Estimated by a model fitted to DFT

{"compound": "Re (0001)/HfO2 (−111) (baddeleyite type) stack", "method": "ML-r2SCAN+rVV10", "remark": "this method failed a lab check: a work of adhesion's change between two substrates", "work of separation W_sep [J m⁻²]": 1.55}
{"compound": "perovskite Ti3AlC (111)/tetragonal TaO2 (100)", "method": "ML-r2SCAN+rVV10", "work of separation W_sep [J m⁻²]": 3.54}
{"compound": "cubic LaMg (110)/bcc Nb (100)", "method": "ML-r2SCAN+rVV10", "work of separation W_sep [J m⁻²]": 2.69}
{"compound": "Pm-3m YB6(111) on R-3m B6P(0001)", "method": "ML-r2SCAN+rVV10", "remark": "this method failed a lab check: work of separation", "work of separation W_sep [J m⁻²]": 3.06}
{"compound": "tetragonal SrAu2O4 (112)/monoclinic ZnV2O6 (10-1)", "method": "ML-r2SCAN+rVV10", "work of separation W_sep [J m⁻²]": 0.98}
{"compound": "P-421c Pd4Se(100) on Cmc21 Bi2GeO5(110)", "method": "ML-r2SCAN+rVV10", "remark": "this method failed a lab check: work of separation", "work of separation W_sep [J m⁻²]": 1.46}
{"compound": "fcc Al (111)/cubic ZrRu (111)", "method": "ML-r2SCAN+rVV10", "work of separation W_sep [J m⁻²]": 4.52}
{"compound": "rhombohedral PdCoO2 (01-15)/PbFCl-type BaHCl (001)", "method": "ML-r2SCAN+rVV10", "remark": "this method failed a lab check: work of separation", "work of separation W_sep [J m⁻²]": 0.7}
{"compound": "cubic FeCo (110)/orthorhombic YSi (010)", "method": "ML-r2SCAN+rVV10", "work of separation W_sep [J m⁻²]": 2.65}
{"compound": "Pm-3m ScPt3(111) on F-43m NiMnSb(111)", "method": "ML-r2SCAN+rVV10", "work of separation W_sep [J m⁻²]": 3.49}
{"compound": "A15 Cr3Si (111)/rhombohedral Ti8C5 (0001)", "method": "ML-r2SCAN+rVV10", "work of separation W_sep [J m⁻²]": 5.93}
{"compound": "chalcopyrite CaGeN2 (100)/monoclinic ZnWO4 (110)", "method": "ML-r2SCAN+rVV10", "work of separation W_sep [J m⁻²]": 2.95}
{"compound": "Fm-3m Al(110) on Cmcm YSi(010)", "method": "ML-r2SCAN+rVV10", "work of separation W_sep [J m⁻²]": 2.08}
{"compound": "P-3m1 Ti2O(01-11) on P4/mmm TaRu(101)", "method": "ML-r2SCAN+rVV10", "work of separation W_sep [J m⁻²]": 3.61}
{"compound": "Im-3m Na(110) on Pnma BaCu2Se2(001)", "method": "ML-r2SCAN+rVV10", "remark": "this method failed a lab check: work of separation", "work of separation W_sep [J m⁻²]": 1.25}
{"compound": "CsCl-type SmRh (111)/fcc Pt (111)", "method": "ML-r2SCAN+rVV10", "work of separation W_sep [J m⁻²]": 3.91}